MnPbBr2F2 (P4mm), (001) surface; ML-r2SCAN; surface energy 0.10 J/m²
AlCo2Pr2 (Immm), (121) surface plane; ML-r2SCAN; surface energy 1.04 J/m²
Sn14Ni3La6 (Pmm2), (110) surface plane; ML-r2SCAN; surface energy 0.86 J/m²
HoPd5Fe (P4/mmm), (100) surface; ML-r2SCAN; surface energy 1.70 J/m²